Neural-network predictions for possibly hypothetical materials (not simulated directly)

a Fe3Y electrode on amorphous ZrO2 was studied in ML-r²SCAN (remark: a learned potential made the glass), where its work of separation W_sep without relaxation equals 3.43 J/m2.

Ca2 O6 Pb1 W1 [Fm-3m, no. 225] was studied in ML-r²SCAN, where its G equals 50 GPa.

the ScPdSb(110) [F-43m]/SiO2(10-10) [P3_221] interface was studied in ML-r2SCAN+rVV10 with HSE06 band edges, where its valence band offset Ev(ScPdSb) − Ev(SiO2) equals 4.79 eV.

Within ML-G0W0 with spin-orbit coupling, BaY2ZnSe5 [I4/mcm] is found to have a predicted electronic band gap of 2.01 eV.

Cd1 K2 S2 Se2 Sn1 [Fmm2, no. 42] was studied in ML-r²SCAN, where its G equals 12.4 GPa.

Within ML-r²SCAN, Rh-doped Mo at 500 K is found to have a grain-boundary segregation free energy ΔG_seg of -1.27 eV.

A cadmium-on-sulfur antisite (Cd_S) in Cd1 S3 Sr2 [Pnma, no. 62] was studied in ML-HSE (remark: further charges may be stable), where its trap level Et − Ev (0/-1) equals 2.82 eV.

Within ML-r2SCAN+rVV10, Br5 Mn2 Tl1(211) surface [Pna2_1, no. 33] is found to have a surface energy γ of 0.29 J/m2.